Surrogate-model predictions

compound  space group  case  functional  binding energy (positive if they attract) (Fermi level at the valence band's top) [eV]
zinc-blende SiGe  F-43m  nearest-neighbor pair of a Na_i interstitial and interstitial fluorine, an ordered alloy  ML-estimated HSE06  -0.04